Estimates, from a fitted model

# ML-estimated band gap [eV]; ML-estimated isotropic shear modulus [GPa]; ML-estimated Debye temperature θ_D [kelvins]
Cu1.84Mn0.08O0.78N0.3 is 1.73 28.0 270
Ti0.68Mg0.32O2 is 3.28 80 670
Sr0.01Ca0.99F2 is 11.32 42.5 510
Na3Si0.3Bi0.7O4 is 2.68 33.4 380
Ca0.95Cd0.05Se is 3.94 34.0 310
Pt0.97Pd0.03CrTaO6 is 1.90 101 480
Mn0.5Zn1.5BrN is 3.07 25.4 260
SnV4Se4S4 is 0.31 34.5 290
La0.03Mn0.97O3Fe is 1.53 73 550
ZnIn2Te2.8Se1.2 is 1.51 17.8 190
Na4P8H2O15 is 6.11 14.4 340
Bi3Se2N0.75Br0.25O11 is 3.52 20.2 230
In3.6Mn0.4Sb3P is 0.39 21.5 200
RhBr3 (Pmmn) is 1.57 11.5 150
Ga0.9Hg0.05Sb0.95Te0.1 is 0.64 28.8 250
Rb0.9Cs0.1F (#225) is 9.92 12.4 220
LiCaP0.75As0.25 (#62) is 2.04 40.8 460
Ti0.7Zr0.3O2 is 3.46 85 620
ZnNiC2O6 is 4.48 62 570
Ca2NbGaO6 is 3.88 82 550
Sr0.25Ca0.75GeO3 is 4.82 65 520
Ba1.764H2.529Cl0.9Br0.1 is 3.18 19.0 240
CuCoSO is 0.99 40.4 340
K3Nb2Te11F (#9) is 0.86 9.4 140
LuS4Sb is 1.86 21.8 230
Mg9Cr5In6O30 is 1.97 61 510
Ag2Al2TeSe3 is 2.42 17.4 200
Be0.9Cd0.1Ag2SnSe4 is 1.59 17.5 200
BaCCsFO3 is 6.13 17.2 240
SbSCl is 2.27 13.0 190
Al1.94Ga0.06HgS4 is 3.22 22.6 270
Ni2Si0.95Se0.05O4 is 4.25 89 660